Rough figures, taken from calculations and perturbed at random

## theta-Al2O3 (C2/m), Ga on Al's site next to Si on Al's site
approximate HSE06 results
transition level above valence band (+1/-1): 6.37 eV